Surrogate-model predictions

Al2O3 (space group R-3c), Mn_Al–V_Al complex in charge state -4, corundum
functional: ML-estimated HSE06
migration barrier: 2.35 eV

bixbyite In2O3, P on O's site next to S on O's site
functional: ML-HSE06
pair binding energy (P_O(-1) + S_O(0) → P_O–S_O(-1)): 0.21 eV

cubic InP (space group F-43m), La_In substitution beside Al substituting for In
functional: ML-estimated HSE06
pair binding energy (Al_In(0) + La_In(0) → Al_In–La_In(0)): 0.06 eV

4H-SiC, As_C substitution next to Cl at a C site
functional: surrogate HSE06
remark: shallow levels aren't counted
transition level above valence band (+1/0): 2.48 eV

ZrO2 (space group P42/nmc), In(i) in charge state +3, tetragonal
functional: ML-estimated r2SCAN
migration barrier: 2.06 eV

beta-Ga2O3 (space group C2/m), complex of Nb substituting for Ga and Zr in place of one Ga atom
functional: ML-predicted HSE06
binding energy of the complex formed via Nb_Ga(+1) + Zr_Ga(+1) → Nb_Ga–Zr_Ga(+2): -0.27 eV

beta-Si3N4, nearest-neighbour configuration of one Be atom in an interstitial position and Zr at a site normally held by Si
functional: ML-HSE06
remark: shallow levels aren't counted
location of ε(+2/0) above the valence band edge: 2.98 eV

rock-salt MgO, Br_O-Cu_i pair
functional: ML-HSE06
remark: shallow levels aren't counted
E_C − ε(+2/0): 1.3 eV

zinc-blende ZnTe, vanadium hopping between interstitial positions, neutral charge state
functional: ML-estimated HSE06
migration barrier: 1.09 eV

wurtzite GaN, substitutional P on the N site directly beside Cu at an interstitial site
functional: surrogate HSE06
binding energy (Fermi level at the valence band's top): 0.16 eV

zinc-blende GaAs (space group F-43m), complex of a Hf atom occupying a Ga site and Si on the As site
functional: ML-HSE06
complex binding energy with E_F at the valence band's top: 0.41 eV

diamond cubic Si (space group Fd-3m), nearest-neighbour configuration of the Li interstitial and a single H interstitial
functional: estimated HSE06
binding energy (positive if they attract) (Fermi level at the valence band's top): -0.31 eV

HfO2 (space group Pca21), N_O substitutional defect adjacent to the Si-on-O substitution
functional: surrogate HSE06
energy released by the reaction N_O(-1) + Si_O(+6) → N_O–Si_O(+5): 2.77 eV

GeO2, Se_O–V_O complex in the +2 charge state, α-quartz
functional: surrogate HSE06
kinetic barrier to long-range diffusion: 2.99 eV

CaF2 (space group Fm-3m), O migration by the interstitial mechanism, fluorite-type, charge +2
functional: estimated r2SCAN
activation energy for migration: 0.85 eV

zircon, ZrSiO4, B occupying one Si site and Br on the O sublattice side by side
functional: ML-predicted HSE06
binding energy when E_F lies at the valence band's top: 1.66 eV